Machine-learning estimates, not calculations

According to surrogate HSE06, In on Ga's site next to Zr on Ga's site in zinc-blende GaAs in F-43m has an association energy (neutral defects, positive means attraction) of 0 eV.
According to ML-HSE06, the Cu(i)–O(i) complex in baddeleyite-type HfO2 has an association energy ((Cu(i)-O(i))^+3 from Cu(i)^+2 + O(i)^+1, positive means attraction) of -0.01 eV.